{"compound": "crystalline Cr3Tc on amorphous ZrO2 with 2 O/nm² between them", "method": "ML-r²SCAN", "remark": "a learned potential made the glass", "unrelaxed work of separation [J/m²]": 3.04}
{"compound": "VFr₂Se₂S", "space_group": "P-1, no. 2", "method": "ML-r2SCAN+rVV10", "valence-band hole effective mass [m_0]": 9.6}